| Crystal | Symmetry | Case | Functional | Formation energy [eV] |
|---|---|---|---|---|
| EuAuGe | Imm2 | neutral Au vacancy, Au-rich | ML-r2SCAN meta-GGA | 1.50 |
| Tm3MgN | Pm-3m | neutral N vacancy, N-rich | ML-r2SCAN meta-GGA | 4.55 |
| NiTa2(N2O7)3 | P21/c, monoclinic | neutral N vacancy, μ_N at the N-rich limit | ML-r2SCAN meta-GGA | 2.75 |
| ScTa2Zn9C9 | Imm2, orthorhombic | neutral C vacancy, μ_C at the C-rich limit | ML-r2SCAN meta-GGA | 0.31 |
| Ti7AlN8 | Fm-3m, cubic | neutral Al vacancy, μ_Al at the Al-rich limit | ML-r2SCAN meta-GGA | 1.19 |
| Cs2SbTeAsS4 | Cmc21 | neutral S vacancy, S-rich | ML-r2SCAN+rVV10 | 1.13 |
| CaAg3Al | P63/mmc, hexagonal | neutral Al vacancy, μ_Al at the Al-rich limit | ML-r2SCAN meta-GGA | 1.24 |
| TmMoO4Cl | C2/m, monoclinic | neutral O vacancy, μ_O at the O-rich limit | ML-r2SCAN meta-GGA | 5.09 |
| FrNa2Cu3P2 | R-3m, rhombohedral | neutral Fr vacancy, μ_Fr at the Fr-rich limit | ML-r2SCAN meta-GGA | 1.73 |
| Ba4AlV3GaCu3 | Pmm2 | neutral Ga vacancy, Ga-rich | ML-r2SCAN meta-GGA | 2.10 |
| HfIr2Au | P-62m, hexagonal | neutral Au vacancy, μ_Au at the Au-rich limit | ML-r2SCAN meta-GGA | 1.35 |
| V6O13 | Fmmm | neutral O vacancy, O-rich | ML-r2SCAN meta-GGA | 3.04 |
| Hf4NbIrBi2 | I4/mcm, tetragonal | neutral Nb vacancy, μ_Nb at the Nb-rich limit | ML-r2SCAN+rVV10 | 1.80 |
| Mg2SbN3 | C2/m, monoclinic | neutral N vacancy, μ_N at the N-rich limit | ML-r2SCAN meta-GGA | 2.43 |
| Zr2Ag | P4/nmm | neutral Zr vacancy, Zr-rich | ML-DFT (PBEsol) | 2.61 |
| Pb4Mo4O13 | F-43m, cubic | neutral O vacancy, μ_O at the O-rich limit | ML-r2SCAN meta-GGA | 4.02 |